Rough figures, taken from calculations and perturbed at random

{"formula": "gallium nitride (GaN)", "case": "indium-carbon pair (In(Ga)–C(Ga))", "xc": "approximate HSE06 hybrid DFT", "pairing energy (C(Ga)• + In(Ga)× + e⁻ → (C(Ga)-In(Ga))×, positive if bound) [eV]": 0.18}
{"formula": "baddeleyite-type hafnia", "case": "calcium-calcium pair (Ca(Hf)–Ca(Hf))", "xc": "approximate HSE06 hybrid DFT", "remark": "the host may rearrange around Ca_Hf–Ca_Hf(-2); the host may rearrange around Ca_Hf(0)", "pairing energy (Ca(Hf)′′ + Ca(Hf)× → (Ca(Hf)-Ca(Hf))′′, positive if bound) [eV]": 0.44}
{"formula": "quartz (silica)", "sg": "P3₂21", "case": "potassium-germanium pair (Kᵢ–Ge(Si))", "xc": "approximate HSE06 hybrid DFT", "remark": "the host may rearrange around Ge_Si–K_i(-1); the host may rearrange around K_i(-1)", "pairing energy (Ge(Si)× + Kᵢ′ → (Ge(Si)-Kᵢ)′, positive if bound) [eV]": 3.07}
{"formula": "silicon (Si)", "case": "fluorine-fluorine pair (Fᵢ–Fᵢ)", "xc": "approximate HSE06 hybrid DFT", "pairing energy (Fᵢ• + Fᵢ• → (Fᵢ-Fᵢ)••, positive if bound) [eV]": 0.09}